Predictions of a model fitted to DFT (not calculations).

| Formula | Symmetry | Method | Coefficient α of the SOC-induced valence-band spin splitting [eV Å] |
|---|---|---|---|
| Pb$_{6}$WO$_{6}$(BO$_{3}$)$_{2}$ | Cmcm | ML-r²SCAN + spin-orbit coupling | 0.0000 |
| BeMoO$_{4}$ | P-43m | ML-r²SCAN + spin-orbit coupling | 0.0261 |
| C$_{18}$H$_{30}$Br$_{2}$N$_{6}$O$_{8}$ | P-1 | ML-r²SCAN + spin-orbit coupling | 0.0000 |
| Sb$_{14}$H$_{36}$Cd$_{2}$Cl$_{8}$N$_{6}$ | P-1 | ML-r²SCAN + spin-orbit coupling | 0.0000 |
| SrSe$_{2}$F$_{10}$ | C2/c | ML-r²SCAN + spin-orbit coupling | 0.0000 |
| Rb$_{4}$Na$_{2}$Si$_{6}$O$_{15}$ | C2/c | ML-r²SCAN + spin-orbit coupling | 0.0000 |
| CsFr$_{3}$K$_{2}$I$_{6}$ | C2/m | ML-r²SCAN + spin-orbit coupling | 0.0000 |
| Te30H24Cl6N4O8Mg2 | P-1 | ML-r²SCAN + spin-orbit coupling | 0.0000 |